Values estimated by a neural network for possibly hypothetical materials (not simulated directly)

With ML-DFT (r2SCAN), we obtain for Ba2ZrAsBr6 (space group P-3m1, trigonal) an estimated band-gap deformation potential dE_g/d ln V of 1.0 eV.